Read every value below as a machine-learned estimate of what the stated method would give, not as a calculation or measurement. Some random noise has been added.

As for the Al interstitial where Pt (fcc) meets Si(111) (remark: an idealized interface), the segregation energy with estimated r2SCAN comes out at -3.6 eV.
As for a complex of a single Cr atom replacing Al and one Be atom in place of a host Al atom at nearest-neighbour separation in zinc-blende AlAs, the pair stabilization energy (energy saved by combining two neutral defects into a neutral complex) with estimated HSE06 comes out at 0.52 eV.
For a single Te atom replacing Si at the interface that Si(001) forms with amorphous Ga0.7La0.3O1.5 (remark: an idealized interface; a learned potential made the glass), we find the estimated r2SCAN segregation energy to be -1.2 eV.
The value we adopt for the estimated r2SCAN segregation energy (dopant energy at the best interface site minus that inside the semiconductor) of interstitial O at the interface between TiN and Si(111) (remark: an idealized interface) is -0.7 eV.
What does estimated HSE06 give for the defect-pair binding energy of Sb occupying one Ti site and a single B atom replacing Ti on neighbouring sites in TiO2 (I41/amd) (remark: all defects neutral)? 3.7 eV.
The predicted neutral-interstitial binding energy for the complex formed when one Cr atom in an interstitial position joins a dopant-vacancy complex of composition Bi2V in Ge, using estimated HSE06, is 2.0 eV.
For a system consisting of a single W adatom paired with the Nb adatom at nearest-neighbour distance in monolayer WSe2, the estimated HSE06 pair binding strength (energy by which the neutral pair lies below its separate neutral constituents) is about 0.7 eV.
Using estimated r2SCAN, we find that the segregation energy (dopant energy at the best interface site minus that inside the semiconductor) for the Na_i defect at the junction of HfN and SiGe(110) (remark: an idealized interface) is -1.5 eV.
Based on estimated HSE06, the neutral-state binding energy for a defect pair in bulk 2H-MoS2 with Nb at an interstitial site next to Fe at an interstitial site is estimated at about 1.2 eV.
In this work, the pair dissociation energy (energy needed to split the neutral pair into isolated neutral defects) for a defect pair in Al2O3 (R-3c) with Zn at a site normally held by Al next to the As_O substitutional defect at the estimated HSE06 level is 1.6 eV.
We report the estimated r2SCAN+rVV10 relaxed adhesion energy (work per area to split the interface, minimized over which surface keeps the impurity) for Os(0001)/wurtzite-type ZnO(10-10) with a sheet density of 8.0e14 H atoms per cm² between film and substrate (remark: this method failed a lab check: a work of adhesion's change between two substrates) as 1.65 J/m².
We consider Hf at an interstitial site held at a monovacancy with two B substituted in its first shell in germanium, for which the estimated HSE06 attachment energy (one extra neutral interstitial joining a neutral cluster, positive if bound) is 4.5 eV.
The estimated r2SCAN+rVV10 relaxed separation work (lower of the values for leaving the impurity on the film or on the substrate) for Al(111) bonded to molybdenum disilicide-type MoSi2(101) with F at 12.4 atoms per nm² in between (remark: this method has passed no lab check, and failed one on pairs that react) is about 1.2 J/m2.
As for Si substituting for Se as a nearest neighbour of the Cd_W substitutional defect in bulk 2H-WSe2, the binding energy (neutral pair relative to its separate neutral parts, positive if bound) with estimated HSE06 comes out at 0.6 eV.
Using estimated HSE06, we find that the binding energy (energy released when two neutral defects form a neutral pair) for C substituting for O paired with the Mo_Ti substitutional defect at nearest-neighbour distance in anatase TiO2 is 1.87 eV.
The segregation energy (dopant energy at the best interface site minus that inside the semiconductor) that estimated r2SCAN assigns to the Ni_i defect at the Ge(001) face beneath a layer of TaN (remark: an idealized interface) is -1.8 eV.
